Calculated results with some random noise added

Calculations on La on Hf's site next to Ta on Hf's site in HfZrO4 in Pc (an ordered alloy) with approximate HSE06 (remark: the host may rearrange around La_Hf–Ta_Hf(+2)) yield a position of the +2/+1 level above the VBM of -0.36 eV.
With approximate HSE06, we obtain for the F_O-V_Hf complex in polar orthorhombic HfO2 in Pca21 (remark: F_O–v_Hf(-5) may not be converged; F_O–v_Hf can rearrange into a lower defect) a transition level above valence band (-3/-5) of 5.94 eV.